Surrogate-model predictions

- zinc-blende ZnS (space group F-43m), Al_Zn-W_Zn pair: ML-estimated HSE06 fixed-charge binding energy for Al_Zn(+1) + W_Zn(-1) → Al_Zn–W_Zn(0) 0.53 eV
- bixbyite In2O3, single Be atom replacing In next to Ag at a site normally held by In: ML-estimated HSE06 energy gain upon Ag_In(0) + Be_In(-1) → Ag_In–Be_In(-1) 0.91 eV
- zinc-blende GaP, diffusing W interstitials with charge +2: estimated HSE06 energy barrier for diffusion (excluding formation) 1.29 eV
- tungstenite (WS2) (space group P63/mmc), complex of substitutional gallium on the tungsten sublattice and lithium at a tungsten site: ML-HSE06 (remark: shallow levels aren't counted) depth of the 0/-1 level below the CBM 1.18 eV
- bulk 2H-MoS2, nearest-neighbor pair of Re in place of one Mo atom and Re in place of one Mo atom: ML-HSE06 (remark: shallow levels aren't counted) transition level above valence band (+1/0) 0.77 eV
- Hf0.5Zr0.5O2 in hafnia's polar orthorhombic form, with Hf and Zr in alternate (001) planes, Al substituting for Hf next to substitutional Ba on the Hf sublattice: estimated HSE06 stabilization energy of the pair in Al_Hf(-1) + Ba_Hf(-2) → Al_Hf–Ba_Hf(-3) 0.38 eV
- cubic BN, substitutional Sc on the B sublattice next to a K atom at an interstitial site: ML-predicted HSE06 energy lowering upon pairing, Sc_B(0) + K_i(+1) → Sc_B–K_i(+1) 0.35 eV
- zinc-blende InP, complex of carbon substituting for indium and a chlorine atom occupying a phosphorus site: ML-HSE06 (remark: shallow levels aren't counted) transition level below conduction band (+1/0) 0.07 eV
- MgO (space group Fm-3m), Al atom occupying a Mg site paired with Sn on the Mg site: ML-predicted HSE06 (remark: shallow levels aren't counted) ε(+3/+1) above the valence band maximum 4.12 eV
- LaAlO3 (space group R-3c), Pt on interstitial sites carrying total charge 0, rhombohedral: ML-estimated HSE06 energy barrier for diffusion (excluding formation) 1.61 eV
- diamond (C), Ba_C-N_i complex: ML-estimated HSE06 Fermi-level-dependent binding energy at the valence band's top 2.23 eV
- HfO2 (space group Pca21), S on the O sublattice adjacent to interstitial N: surrogate HSE06 (remark: shallow levels aren't counted) +7/+5 ionization level above the VBM 0.68 eV